Estimates for ideal, clean interfaces

Formula  Functional  Remark  Work of separation [J/m²]
film of cubic Fe3O4(100) on tetragonal MnIr(110)  ML-predicted r2SCAN+rVV10  -  2.72
film of cubic TaC(100) on cubic Pd13Te3(100)  ML-predicted r2SCAN+rVV10  -  2.89
film of cubic TaC(100) on rock-salt HoAs(100)  ML-predicted r2SCAN+rVV10  -  1.17
film of cubic LaPb3(110) on fcc Cu(110)  ML-predicted r2SCAN+rVV10  -  2.18
film of cubic Yb(111) on monoclinic Nb2Se(100)  ML-predicted r2SCAN+rVV10  -  1.68
Fd-3m LaPt2(111) on P63/mmc RhTe(10-10)  ML-predicted r2SCAN+rVV10  -  2.22
film of orthorhombic ZrPtGe(101) on D03 Fe3Al(111)  ML-predicted r2SCAN+rVV10  -  3.53
film of cubic Cu3VS4(110) on perovskite NdRhO3(100)  ML-predicted r2SCAN+rVV10  -  1.39
film of fluorite-type NiSi2(110) on hexagonal LaGa2(0001)  ML-predicted r2SCAN+rVV10  -  2.64
film of cubic Ir(111) on fcc Ag(110)  ML-predicted r2SCAN+rVV10  -  2.92
RuAl(110) on ZnF2(100)  ML-predicted r2SCAN+rVV10  this method has passed no lab check, and failed one on pairs that react  0.94
film of MAX-phase Zr2InN(0001) on bcc Nb(110)  ML-predicted r2SCAN+rVV10  -  4.02